Estimates, from a fitted model

# ML-estimated bulk modulus [GPa]; ML-estimated Debye temperature θ_D [kelvin]; ML-estimated volume per atom [Å³]
Br9GeK2Ru: 11.3, 121, 32.0
CaB (calcium boride): 56, 455, 20.6
CoH2TeO5: 79, 417, 9.94
TbSnIn5 intermetallic: 51, 167, 25.3
ClInO3S: 19.3, 206, 17.68
O11Si19: 66, 536, 16.48
Ho0.06Eu0.94Pd3B0.48 (holmium europium palladium boride): 132, 223, 16.36
YHf2O (yttrium hafnium oxide): 127, 277, 18.35
LuPd2: 142, 244, 17.68
NbRh4P12: 176, 514, 15.14
Ag2B3O8P: 75, 377, 11.09
Rh0.2Pd0.8: 195, 302, 14.56
Eu0.78La0.22FeAs2: 64, 263, 20.8
Sr0.06Ba1.94YCu4O8: 109, 352, 13.45
CoF8H20Mg2N2O6: 30.8, 445, 8.57
Dy2Be2S5: 80, 350, 18.56
Rh0.1Ir0.9Pt intermetallic: 319, 322, 14.54
Y3Si4: 90, 450, 20.4
In4N5 (indium nitride): 141, 380, 14.49
AlH (aluminum hydride): 37.6, 530, 12.46
Ca2O8Si3: 165, 730, 10.51
SiTe4Zn2: 35.5, 204, 29.3
Mg0.93Cu0.07Cr2O4: 183, 614, 10.33
K0.57Na1.43MgC2O6: 62, 500, 11.17
NaBSi3O7.95N0.05: 73, 626, 11.36
Ag0.6C0.4 (silver carbide): 81, 238, 15.79
TiIr2 intermetallic: 272, 344, 14.78
H5Sb: 5.2, 174, 15.26
S2SeSm2: 69, 268, 25.2
Cl2CoO6: 23.1, 274, 14.03
Cr3.72Pt0.28: 192, 522, 12.20
Cu1.9Fe0.1O (copper iron oxide): 113, 202, 12.83